Within ML-r2SCAN+rVV10, the single-layer ZrS2/ZrSiTe interface is found to have an unrelaxed work of adhesion of 0.26 J/m^2.
KTmTe2 in R-3m was studied in ML-r2SCAN and r2SCAN+rVV10, where its ε_inf equals 5.94.
Within ML-DD-RSH-CAM, a C substitutional on O in monoclinic O5 Pb3 Sn1 in P2_1 (remark: further charges may be stable) is found to have a charge-state transition level (+/0) referenced to the VBM of 2.16 eV.
monoclinic Bi1 La1 S5 Sn1 in P2/m was studied in ML-r2SCAN+rVV10, where its me* equals 0.35 m_0.
Within ML-r2SCAN+rVV10, InGeTe3 in bilayer form (remark: this method failed a lab check) is found to have a work of separation of 0.264 J/m^2.
Ra(N3)2 in R-3m was studied in ML-r2SCAN, where its ion-clamped dielectric constant (r²SCAN) equals 2.76.
Within ML-r2SCAN, the (011) surface of Ba3MgMo4O16 in P1 is found to have a γ_surf of 0.44 J/m^2.
Si–La–Sc–O glass (27.3 at.% Si, 4.5 at.% La, 2.8 at.% Sc and 65.5 at.% O) was studied in an ML model of a learned potential, where its specific mass equals 2.82 g/cm3.
Within ML-r2SCAN+rVV10, amorphous Te63Sb37 oxide (remark: a learned potential made the glass) is found to have an energy of formation ΔEf of -1.22 eV per atom.
Within ML-r2SCAN, amorphous Si79La21 oxynitride with 77% N (remark: a learned potential made the glass) is found to have an εs of 12.5.
triclinic F8 H14 Mg11 N2 O20 Zn1 in P1 was studied in ML-r2SCAN+rVV10, where its predicted VBM–CBM gap equals 3.15 eV.
Within ML-r2SCAN, the (1 0 -1) surface plane of monoclinic C3H2CuN7 in P2_1/c is found to have an E_vac − E_VBM of 5.31 eV.